Machine-learning estimates, not calculations

surrogate HSE06 predicts that interstitial K next to interstitial Li in wurtzite ZnO in P63mc has a pair binding energy ((Kᵢ-Liᵢ)•• formed from Kᵢ• + Liᵢ•, energy released on pairing) of -0.33 eV.
ML-predicted HSE06 predicts that B on Al's site next to interstitial Li in α-Al2O3 in R-3c has a pair binding energy ((B_Al-Liᵢ)′′′ formed from B_Al′′ + Liᵢ′, energy released on pairing) of 1.75 eV.